Estimates for ideal, clean interfaces

We ran ML-predicted r2SCAN+rVV10 on hexagonal WN(10-10) deposited on rhombohedral RbNdSe2(10-14) (remark: this method failed a lab check: work of separation) and found that its interface separation energy is 0.56 J m-2.